crystal	symmetry	method	rigidity modulus [GPa]
lanthanum zinc phosphide La₄Zn₅P	Pmmn	ML-DFT (r2SCAN)	24.3